These notes report only estimates from a machine-learned model of what the named methods would give, not calculations or measurements. Some random noise has been added.

With the ML-estimated HSE06 functional, the pair binding strength (energy by which the neutral pair lies below its separate neutral constituents) for SiGe (F-43m) with interstitial N sitting right next to interstitial Ag works out to 1.4 eV.
The ML-estimated r2SCAN prediction for the work of adhesion (energy per area to part the interface into relaxed surfaces, leaving the impurity where the energy is lower) of Sb(0001) in contact with NaCl(001) (rock salt structure) across an interface containing S at a coverage of 1.71 ML (remark: not checked against measurements) is 0.09 J/m².
Going by ML-estimated HSE06, the trapping energy (energy released when the neutral cluster binds one more neutral interstitial) for a single Pt interstitial added to the vacancy-centred Sn4V cluster in germanium should be 2.36 eV.
In the ML-estimated HSE06 description of the nearest-neighbour pair of a single Ru interstitial and Na at an interstitial site in BAs (F-43m) (remark: all defects neutral), the binding energy is 1.4 eV.
In ML-estimated r2SCAN+rVV10, the work of separation (relaxed separated slabs minus the joined interface, per unit area, with the impurity on its preferred side) associated with the Al3Sc(111)/CaF2(111) (fluorite structure) junction incorporating a sheet density of 9.0e14 B atoms per cm² (remark: this method failed a lab check: a work of adhesion's change between two substrates) is 0.5 J/m2.
Using ML-estimated r2SCAN, we find that the interfacial work of separation for the K(110)/anti-CdI2-type Ta2C(01-11) junction incorporating 11.5 atoms/nm² of O (remark: not checked against measurements) is about 1.5 J/m².
In the case of a pair of adjacent defects in Ga2O3 (C2/m) comprising a vacancy left by a missing O atom and substitutional Bi on the O site, the binding energy (neutral pair relative to its separate neutral parts, positive if bound) from ML-estimated HSE06 is about 1.97 eV.
The value we adopt for the ML-estimated r2SCAN work of separation (relaxed, with the impurity staying on whichever surface gives the lower energy) of Na(110) on Si-ended FeSi-type CoSi(111) with 0.50 ML of Ti where the two meet (remark: not checked against measurements) is about 1.1 J/m².
According to ML-estimated HSE06, the pairwise binding energy for the nearest-neighbour pair of one P atom in place of a host Mo atom and an extra Zr atom on the monolayer in monolayer MoS2 (remark: all defects neutral) equals about 3.84 eV.
Our ML-estimated r2SCAN+rVV10 estimate of the relaxed interfacial work of separation for Ag(111) on PtCoO2(01-12) (delafossite structure) with 1.2e15 Mn atoms per square centimetre trapped beneath the film (remark: this method has passed no lab check, and failed one on pairs that react) is 2.7 J/m².
ML-estimated r2SCAN+rVV10 puts the relaxed separation work (lower of the values for leaving the impurity on the film or on the substrate) for the Au(111)/WB(112) (α-MoB structure) interface with F at an areal density of 4.3 nm^-2 (remark: this method has passed no lab check, and failed one on pairs that react) at 1.2 J/m².
According to ML-estimated r2SCAN+rVV10, the relaxed separation work for Cu(111) bonded to Ta-ended Ta2N(0001) (ε-Fe2N structure) with F at 11.0 atoms per nm² in between (remark: this method has passed no lab check, and failed one on pairs that react) equals about 0.39 J/m2.
The predicted relaxed work of separation (cost per unit area of detaching the film, with the impurity on the more favourable face) for a film of Sr(001) on Ti-ended aluminium diboride-type TiB2(0001) with Cr at 1.67 monolayer coverage at the interface (remark: not checked against measurements), using ML-estimated r2SCAN, is about 1.74 J/m2.
According to ML-estimated r2SCAN, the dopant segregation energy (positive if the dopant prefers the semiconductor interior to every interface site) for Ti at an interstitial site in the interfacial region of ZrOs/Si(001) (remark: an idealized interface) equals -1.6 eV.
